Machine-learning estimates for known or invented materials (not simulated directly):

With ML-r2SCAN, we obtain for Ir₅Te₂ (No. 15) an estimated E_gap of 0.0 eV. With ML-r2SCAN with HSE06's shift, we obtain for amorphous silicon niobium germanium hafnium oxide (Si₀.₅₃Nb₀.₂₇Ge₀.₁Hf₀.₁O₂.₁₃₅) (remark: a learned potential made the glass; this method failed a lab check) an estimated Tauc gap of 4.8 eV. Calculations on amorphous Te-Ge-Se (29 at.% Ge and 28 at.% Se, balance Te) with ML-r2SCAN with HSE06's shift (remark: a learned potential made the glass; this method failed a lab check) yield an estimated Tauc gap of 0.8 eV. Calculations on an isolated Cu impurity in fcc rhodium with ML-r2SCAN yield an E_sol relative to the pure solute element of 0.3 eV.